NaCdCl3 (I4/mmm) (at a temperature of 300 K) was studied in ML-r2SCAN+rVV10, where its percentage contribution of tunneling to thermal conductivity equals 26.4.

Within ML-r2SCAN, CW2O8 (C2/c) (at a temperature of 300 K) is found to have a percentage contribution of tunneling to thermal conductivity of 5.6.

Within ML-r2SCAN+rVV10, CsAgUSe3 (Cmcm) (at a temperature of 300 K) is found to have a percentage contribution of tunneling to thermal conductivity of 4.8.

Within ML-r2SCAN+rVV10, RuP2 (Pnma) (at a temperature of 300 K) is found to have a percentage contribution of tunneling to thermal conductivity of 0.4.

Within ML-r2SCAN, CdSiN2 (I-42d) (at a temperature of 300 K) is found to have a percentage contribution of tunneling to thermal conductivity of 0.9.

Within ML-r2SCAN+U, Lu2AlCrO6 (R3) (at a temperature of 300 K) is found to have a percentage contribution of tunneling to thermal conductivity of 3.6.

ThB4O8 (C2/c) (at a temperature of 300 K) was studied in ML-r2SCAN, where its percentage contribution of tunneling to thermal conductivity equals 4.2.

Within ML-r2SCAN, Sc6TeO12 (R-3) (at 300 K) is found to have a percentage contribution of tunneling to thermal conductivity of 9.5.

BaSrGeO4 (P2_12_12_1) (at a temperature of 300 K) was studied in ML-r2SCAN+rVV10, where its percentage contribution of tunneling to thermal conductivity equals 26.8.

Within ML-r2SCAN, mawsonite Cu6Fe2SnS8 (at a temperature of 300 K) is found to have a percentage contribution of tunneling to thermal conductivity of 3.8.

RaSn(AsO4)2 (C2/m) (at a temperature of 300 K) was studied in ML-r2SCAN, where its percentage contribution of tunneling to thermal conductivity equals 16.0.

AgNaZnGeTe4 (P1) (at a temperature of 300 K) was studied in ML-r2SCAN+rVV10, where its percentage contribution of tunneling to thermal conductivity equals 15.1.

InTa2O6 (P-1) (at a temperature of 300 K) was studied in ML-r2SCAN+U, where its percentage contribution of tunneling to thermal conductivity equals 11.2.

SrIn2O4 (Cccm) (at a temperature of 300 K) was studied in ML-r2SCAN+rVV10, where its percentage contribution of tunneling to thermal conductivity equals 4.7.

Within ML-r2SCAN+U, SrCu3Mn4O12 (Im-3) (at a temperature of 300 K) is found to have a percentage contribution of tunneling to thermal conductivity of 3.4.

Mg3Nb2O8 (C2/m) (at a temperature of 300 K) was studied in ML-r2SCAN, where its percentage contribution of tunneling to thermal conductivity equals 4.1.

Within ML-r2SCAN+rVV10, BaMg4S5 (Immm) (at a temperature of 300 K) is found to have a percentage contribution of tunneling to thermal conductivity of 15.2.

Lu2GaSbO7 (Imma) (at a temperature of 300 K) was studied in ML-r2SCAN, where its percentage contribution of tunneling to thermal conductivity equals 22.3.

La3AgSO4 (Pccn) (at a temperature of 300 K) was studied in ML-r2SCAN, where its percentage contribution of tunneling to thermal conductivity equals 15.7.

Ca2(BO3)Br (P2_1/c) (at a temperature of 300 K) was studied in ML-r2SCAN, where its percentage contribution of tunneling to thermal conductivity equals 9.8.

Sc2GeO5 (Cmc2_1) (at a temperature of 300 K) was studied in ML-r2SCAN, where its percentage contribution of tunneling to thermal conductivity equals 4.8.

MgTi4V4GeO20 (P-1) (at a temperature of 300 K) was studied in ML-r2SCAN, where its percentage contribution of tunneling to thermal conductivity equals 20.6.

Within ML-r2SCAN+rVV10, La3In3Ga4Te6S18 (P1) (at a temperature of 300 K) is found to have a percentage contribution of tunneling to thermal conductivity of 20.1.

LiFeBO3 (R3) (at a temperature of 300 K) was studied in ML-r2SCAN, where its percentage contribution of tunneling to thermal conductivity equals 4.6.